Estimated by a model fitted to DFT

- wurtzite GaN in P63mc, Be_Ga-O_i complex: ML-HSE06 binding energy with pair and constituents neutral 1.43 eV
- HfO2 in Pca21, first-neighbour pair formed by a single Nb atom replacing Hf and Al at a site normally held by Hf: ML-predicted HSE06 Fermi-level-dependent binding energy at mid-gap 0.41 eV